These calculated values have been blurred a little, so none is exact

{"compound": "monoclinic HfO2", "space_group": "No. 14", "system": "F–Al defect pair (F_i–Al_Hf)", "method": "approximate HSE06 hybrid DFT", "remark": "Al_Hf–F_i(0) can rearrange into a lower defect; Al_Hf–F_i can rearrange into a lower defect; the host may rearrange around F_i(0); F_i can rearrange into a lower defect", "E_bind (energy cost of separating the pair) for Al_Hf⁰ + F_i⁰ -> (Al_Hf–F_i)⁰ [eV]": 2.66}